Machine-learning estimates, not calculations

diamond, In-on-C substitution next to the C interstitial by ML-predicted HSE06 -> binding energy of the -1 complex 2.05 eV
fluorite CaF2, Ge on the Ca site next to a C atom at an interstitial site by surrogate HSE06 (remark: shallow levels aren't counted) -> distance of the +4/+2 level below the conduction band 6.37 eV
4H-SiC, In atom occupying a Si site paired with an O atom occupying a C site by ML-estimated HSE06 (remark: shallow levels aren't counted) -> position of the 0/-1 level above the VBM 2.77 eV
alpha-quartz GeO2 (space group P3121), Sc_Ge-Ni_i pair by ML-estimated HSE06 -> association energy for Sc_Ge(0) + Ni_i(+2) → Sc_Ge–Ni_i(+2) 1.07 eV
β-Si3N4, nearest-neighbour pair of one K atom in place of a host Si atom and the Mg-on-Si substitution by ML-HSE06 -> binding energy for E_F pinned at the conduction band's bottom -2.14 eV
bulk 2H-MoS2, In in place of one Mo atom next to a F atom at an interstitial site by estimated HSE06 -> binding energy (positive if they attract) (In_Mo(-1) + F_i(-1) → In_Mo–F_i(-2)) -0.21 eV
diamond cubic Si (space group Fd-3m), Cr_i-Si_i complex by estimated HSE06 -> binding energy (positive if they attract) (Fermi level at the valence band's top) 0.32 eV
α-Al2O3, C_O-Be_i pair by ML-predicted HSE06 -> neutral binding energy 6.88 eV
β-Ga2O3, substitutional Ge on the Ga site with Y occupying one Ga site as its nearest neighbour by ML-estimated HSE06 -> binding energy when E_F lies at mid-gap 0.05 eV
bulk hexagonal BN, carbon on the nitrogen site paired with zirconium substituting for boron by ML-predicted HSE06 -> binding energy of the neutral pair 3.15 eV
α-quartz SiO2, first-neighbour pair formed by As occupying one O site and an extra H atom between lattice sites by ML-predicted HSE06 (remark: shallow levels aren't counted) -> +3/+2 level, VBM-referenced 0.35 eV
B3 AlAs, Ta_Al-Zr_Al pair by ML-predicted HSE06 (remark: shallow levels aren't counted) -> thermodynamic +2/+1 level above the valence band 0.95 eV
HfO2 (space group Pca21), phosphorus at a hafnium site next to a vacant hafnium site by surrogate HSE06 -> binding energy, neutral complex from neutral partners 3.96 eV
cubic InP (space group F-43m), lithium in place of one indium atom beside an In_P substitution by ML-estimated HSE06 -> association energy for In_P(+1) + Li_In(-1) → In_P–Li_In(0) 2.13 eV
rock-salt MgO, nearest-neighbor pair of Sr at a Mg site and Be at a Mg site by ML-predicted HSE06 -> binding energy when E_F lies at the conduction band's bottom 0.43 eV
monoclinic ZrO2 (space group P21/c), Mg_Zr substitutional defect immediately neighbouring substitutional S on the O site by ML-estimated HSE06 -> energy lowering upon pairing, Mg_Zr(0) + S_O(+6) → Mg_Zr–S_O(+6) 3.28 eV
In2O3, diffusing Ru interstitials in charge state 0, bixbyite by estimated HSE06 -> migration enthalpy 1.6 eV
rhombohedral lithium tantalate, interstitial vanadium diffusion, q = 0 by ML-HSE06 -> migration barrier 1.59 eV
hexagonal GaN, C_Ga-Sr_Ga pair by surrogate HSE06 (remark: shallow levels aren't counted) -> thermodynamic +1/0 level above the valence band 0.84 eV
wurtzite AlN, complex of substitutional In on the Al sublattice and Li substituting for Al by ML-predicted HSE06 -> binding energy (positive if they attract) (In_Al(0) + Li_Al(-2) → In_Al–Li_Al(-2)) 0.02 eV
cubic Y2O3 (space group Ia-3), F on O's site next to I on O's site by estimated HSE06 (remark: shallow levels aren't counted) -> +4/+3 charge-state transition energy above the VBM 0.25 eV
Ge-I, P on Ge's site next to interstitial Li by estimated HSE06 (remark: shallow levels aren't counted) -> ε(+2/0) − E_V 0.55 eV
zinc-blende GaAs (space group F-43m), Ge replacing a Ga atom next to an extra, interstitial Ga atom by estimated HSE06 (remark: shallow levels aren't counted) -> +2/0 thermodynamic level (from VBM) 1.16 eV
HfZrO4 (space group Pc), single Ti atom replacing Zr next to the Mg-on-Zr substitution, an ordered alloy by ML-HSE06 -> neutral-state association energy 0.4 eV
2H-WSe2 (space group P63/mmc), Sc on W's site next to Zn on W's site by surrogate HSE06 -> stabilization energy of the pair in Sc_W(-1) + Zn_W(-1) → Sc_W–Zn_W(-2) 0.38 eV
zinc-blende ZnS (space group F-43m), F on S's site next to Sb on Zn's site by ML-estimated HSE06 -> binding energy (positive if they attract) (F_S(-1) + Sb_Zn(-1) → F_S–Sb_Zn(-2)) 1.13 eV
zinc-blende ZnSe, nearest-neighbour configuration of the Al_Zn substitutional defect and Sb at a site normally held by Zn by ML-estimated HSE06 (remark: shallow levels aren't counted) -> transition level above valence band (+2/+1) 1.57 eV
cubic GaP, interstitial Ni in the first coordination shell of Mg occupying one Ga site by ML-predicted HSE06 (remark: shallow levels aren't counted) -> (0/-1) level measured from the valence band maximum 0.98 eV
BeO, P substituting O and migrating via a O vacancy carrying total charge +1, wurtzite by estimated r2SCAN -> migration enthalpy 2.83 eV
bixbyite Sc2O3, scandium vacancy beside the scandium vacancy by estimated HSE06 -> fixed-charge binding energy for v_Sc(-3) + v_Sc(0) → v_Sc–v_Sc(-3) 1.05 eV